La2As (I4/mmm); ML-r2SCAN+rVV10; elastic constant C12 42 GPa
Ca2Ir (I4/mmm, #139); ML-r2SCAN+rVV10; elastic constant C12 24 GPa